Neither calculated nor measured, every value below is a machine-learned model's estimate of what the named method would find. Some random noise has been added.

When the interface between Cu(111) and baddeleyite-type HfO2(111) containing H at an areal density of 12.3 nm^-2 (remark: not checked against measurements) is treated with ML-predicted r2SCAN, the impurity-modified work of separation is about 0.33 J/m².
Note on the defect formed when the As monovacancy captures the O_i defect in InGaAs2 (P-4m2): pair binding energy (energy of the isolated neutral defects minus that of the neutral pair) with ML-predicted HSE06 is 2.5 eV.
For the Be_Zr substitutional defect immediately neighbouring an interstitial H atom in Hf0.5Zr0.5O2 in hafnia's polar orthorhombic form, with Hf and Zr in alternate (001) planes, ML-predicted HSE06 gives the neutral-pair binding energy (positive when the pair is more stable than its separate neutral parts) as about 5.40 eV.
Within the ML-predicted r2SCAN approximation, the segregation energy (negative when the best interface site is more stable than a site inside the semiconductor) for W at an interstitial site at the junction of Ru2Si and SiGe(110) (remark: an idealized interface) takes the value about -2.3 eV.
Evaluating the binding energy (energy released when two neutral defects form a neutral pair) for Mg on the Ge sublattice and a single Li atom replacing Ge on neighbouring sites in Ge (Fd-3m) with ML-predicted HSE06 gives 1.79 eV.
As for one Ta atom in place of a host Ge atom with the Hf interstitial as its nearest neighbour in Ge (remark: all defects neutral), the defect-defect binding energy with ML-predicted HSE06 comes out at 1.47 eV.
For reference, the ML-predicted HSE06 pair binding energy (energy of the isolated neutral defects minus that of the neutral pair) for a single Pd interstitial next to the O monovacancy in bixbyite Sc2O3 is 3.3 eV.
Next is Au(111) in contact with KCl(001) (rock salt structure) across an interface containing 7.7 atoms of O per square nanometre (remark: not checked against measurements), where ML-predicted r2SCAN puts the relaxed work of separation (cost per unit area of detaching the film, with the impurity on the more favourable face) at 0.2 J/m2.
The ML-predicted HSE06 number for the binding energy (neutral pair relative to its separate neutral parts, positive if bound) of the 1NN complex of the Ti-on-Ge substitution with a substitutional Ca atom in Ge (Fd-3m) is 2.2 eV.
